Machine-learning estimates, not calculations

We ran ML-estimated HSE06 on Li on Hf's site next to S on O's site in monoclinic HfO2 [P21/c] and found that its association energy (neutral pair from neutral constituents, isolated defects minus complex) is 4.7 eV.

When a S_C-Feᵢ pair in C [No. 227] is calculated with ML-estimated HSE06, the association energy (S_C⁰ + Feᵢ⁰ → (S_C-Feᵢ)⁰, isolated defects minus complex) is 2.54 eV.

When a P_O-v_Zn pair in wurtzite ZnO is calculated with surrogate HSE06, the association energy (Fermi energy at the conduction band edge, isolated defects minus complex) is 0.19 eV.

When a S_Se-Nᵢ pair in 2H-WSe₂ is calculated with ML-estimated HSE06, the association energy (S_Se⁰ + Nᵢ¹⁻ → (S_Se-Nᵢ)¹⁻, isolated defects minus complex) is 0.29 eV.